Estimates for ideal, clean interfaces

[ML-estimated r2SCAN+rVV10] Ga (010) on a ruthenium diboride-structured OsB₂ (110) substrate (remark: this method has passed no lab check, and failed one on pairs that react): work of separation = 2.52 J/m^2
[ML-estimated r2SCAN+rVV10] PdCoO₂ (01-15)/HgPo (110): work of separation = 1.9 J/m^2
[ML-estimated r2SCAN+rVV10] P-6m2 WN(10-12) on Pnma Cr3C2(100): work of separation = 6.33 J/m^2
[ML-estimated r2SCAN+rVV10] Pm-3n Nb3Sn(110) on Fm-3m LiCl(100) (remark: this method failed a lab check: work of separation): work of separation = 0.58 J/m^2
[ML-estimated r2SCAN+rVV10] LaRh (010)/RuGa₂ (010) (remark: this method failed a lab check: work of separation): work of separation = 2.6 J/m^2
[ML-estimated r2SCAN+rVV10] Nb₃Se₄ (11-20)/HfSiS (001): work of separation = 0.52 J/m^2
[ML-estimated r2SCAN+rVV10] CoAl₂O₄ (100)/KF (100): work of separation = 0.97 J/m^2
[ML-estimated r2SCAN+rVV10] hexagonal CdSe (10-10)/BaHBr (001): work of separation = 0.35 J/m^2
[ML-estimated r2SCAN+rVV10] Co₂FeAl (110)/Pt (111): work of separation = 4.74 J/m^2
[ML-estimated r2SCAN+rVV10] Pt (111)/CrB (010): work of separation = 4.92 J/m^2
[ML-estimated r2SCAN+rVV10] BaF₂ (111)/Tm₂O₂S (0001): work of separation = 0.62 J/m^2
[ML-estimated r2SCAN+rVV10] F-43m BN(110) on Im-3 IrAs3(110): work of separation = 0.85 J/m^2
[ML-estimated r2SCAN+rVV10] GeSb₂Te₄ (0001)/CsAuCl₃ (112): work of separation = 0.19 J/m^2
[ML-estimated r2SCAN+rVV10] Ibam Na3AgO2(001) on Fm-3m MgSe(100): work of separation = 0.48 J/m^2
[ML-estimated r2SCAN+rVV10] V₃Sn (110)/PbZrO₃ (100) (remark: this method failed a lab check: work of separation): work of separation = 2.81 J/m^2
[ML-estimated r2SCAN+rVV10] Pm-3m YbPd(111) on P63/mmc Hf(10-10): work of separation = 3.32 J/m^2
[ML-estimated r2SCAN+rVV10] Ga₂AsP (100) [zincblende (110)]/Ca₃SiO (100): work of separation = 1.42 J/m^2
[ML-estimated r2SCAN+rVV10] CoPt (001)/BaSiF₆ (10-10) (remark: this method failed a lab check: work of separation): work of separation = 0.3 J/m^2
[ML-estimated r2SCAN+rVV10] Ta₂C (0001)/ZnO (0001)B (remark: this method failed a lab check: work of separation): work of separation = 4.11 J/m^2
[ML-estimated r2SCAN+rVV10] ZnAl₂S₄ (100)/ferroelectric orthorhombic HfO₂ (100): work of separation = 1.24 J/m^2
[ML-estimated r2SCAN+rVV10] NaI (100)/CrSi₂ (10-10): work of separation = 0.67 J/m^2
[ML-estimated r2SCAN+rVV10] IrAs₃ (110)/RbTmS₂ (10-14): work of separation = 0.95 J/m^2
[ML-estimated r2SCAN+rVV10] ScAl₃ (100)/SrNb₄O₆ (001): work of separation = 1.97 J/m^2
[ML-estimated r2SCAN+rVV10] hexagonal NbN (10-11)/NaLuS₂ (0001) (remark: this method failed a lab check: work of separation): work of separation = 0.76 J/m^2
[ML-estimated r2SCAN+rVV10] HfRu (100)/Hf₂Si (001): work of separation = 5.82 J/m^2
[ML-estimated r2SCAN+rVV10] Sn (101)/monoclinic Ga₂O₃ (100) (remark: this method failed a lab check: work of separation): work of separation = 0.44 J/m^2
[ML-estimated r2SCAN+rVV10] InN (10-10)/AlInAs₂ (001) [zincblende (100)]: work of separation = 1.44 J/m^2
[ML-estimated r2SCAN+rVV10] Fm-3m YB12(100) on I-43d Sc4C3(100) (remark: this method failed a lab check: work of separation): work of separation = 3.6 J/m^2
[ML-estimated r2SCAN+rVV10] NiAs (10-11)/Zr₅Te₆ (10-11): work of separation = 1.32 J/m^2
[ML-estimated r2SCAN+rVV10] TaRu (110)/Ir₂P (110): work of separation = 5.13 J/m^2
[ML-estimated r2SCAN+rVV10] AuZn (110)/CuAu₃ (100): work of separation = 2.7 J/m^2
[ML-estimated r2SCAN+rVV10] PtSe₂ (0001)/TiO₂ (101) [I4₁/amd] (remark: this method failed a lab check: work of separation): work of separation = 0.29 J/m^2